orthorhombic PbGeTeSe in Pmn2₁
functional: an ML model of an optimally tuned hybrid with spin-orbit coupling
predicted band-gap energy: 0.64 eV

orthorhombic Ga₂GeO₅ in Pbcm
functional: ML-HSE06 hybrid DFT
predicted band-gap energy: 4.40 eV

BaFe2O3(OH)2·9H2O in P-1
functional: ML-HSE06+D3
predicted band-gap energy: 4.60 eV

tetragonal RbBa₂Ta₃O₁₀ in P4/mmm
functional: ML-HSE06 hybrid DFT
predicted band-gap energy: 3.36 eV